Machine-learning estimates, not calculations

According to ML-estimated r²SCAN+rVV10, PdHg(110) [P4/mmm] deposited on Ga(111) [Cmce] has a separation work of 2.01 J/m2.
At the ML-estimated r²SCAN+rVV10 level, F-43m ZnSe(111)A on P-421m BaS3(100) shows a separation work of 0.71 J/m2.
At the ML-estimated r²SCAN+rVV10 level, LuVO4(110) [I41/amd] deposited on RbAlF4(100) [P4/mbm] shows a separation work of 0.95 J/m2.
According to ML-estimated r²SCAN+rVV10, TmTl(100) [Pm-3m] deposited on ZnCr2O4(100) [Fd-3m] (remark: this method failed a lab check: work of separation) has a separation work of 4.32 J/m2.
At the ML-estimated r²SCAN+rVV10 level, HfB2(0001) [P6/mmm] deposited on CuAlS2(101) [I-42d] (remark: this method failed a lab check: work of separation) shows a separation work of 2.68 J/m2.
At the ML-estimated r²SCAN+rVV10 level, NbB2(10-11) [P6/mmm] deposited on TiRe(111) [Pm-3m] shows a separation work of 4.17 J/m2.
According to ML-estimated r²SCAN+rVV10, CrO2(101) [P42/mnm] deposited on Nd2O2Se(0001) [P-3m1] (remark: this method failed a lab check: work of separation) has a separation work of 1.68 J/m2.
According to ML-estimated r²SCAN+rVV10, Cmcm Pd3Te2(010) on Fm-3m InTe(111) has a separation work of 1.53 J/m2.
According to ML-estimated r²SCAN+rVV10, In(001) [I4/mmm] deposited on PtO2(110) [Pnnm] (remark: this method failed a lab check: work of separation) has a separation work of 2.66 J/m2.
At the ML-estimated r²SCAN+rVV10 level, Mo3B2(100) [P4/mbm] deposited on CdCN2(01-12) [R-3m] (remark: this method failed a lab check: work of separation) shows a separation work of 1.64 J/m2.
According to ML-estimated r²SCAN+rVV10, Ge(111) [Fd-3m] deposited on BaB2O4(11-20) [R3c] has a separation work of 0.91 J/m2.
At the ML-estimated r²SCAN+rVV10 level, Ni3P(110) [I-4] deposited on Sr2Nb5O9(001) [P4/mmm] shows a separation work of 1.48 J/m2.
At the ML-estimated r²SCAN+rVV10 level, YSe(100) [Fm-3m] deposited on GaAs(110) [F-43m] (remark: this method failed a lab check: work of separation) shows a separation work of 1.08 J/m2.
According to ML-estimated r²SCAN+rVV10, W2C(101) with an AgMg(110) overlayer (remark: this method has passed no lab check, and failed one on pairs that react) has an ideal work of separation (W_sep) of 2.59 J/m2.
According to ML-estimated r²SCAN+rVV10, V2AlC(0001) [P63/mmc] deposited on MoN(11-20) [P63mc] has a separation work of 5.17 J/m2.
According to ML-estimated r²SCAN+rVV10, Fd-3m TiW(110) [bcc (110)] on I41md TaAs(001) has a separation work of 4.81 J/m2.